Machine-learning estimates, not calculations

Q: What does surrogate HSE06 give for As on the O sublattice paired with Re occupying one Sn site at nearest-neighbour distance in alpha-SnO (remark: shallow levels aren't counted)?
A: The ε(+2/+1) referenced to the valence band edge is 0.48 eV.

Task: estimate the ML-estimated HSE06 result for Al on Cu's site next to Ge on Cu's site in cuprite Cu2O (remark: shallow levels aren't counted).
Answer: +1/0 level relative to the VBM 1.51 eV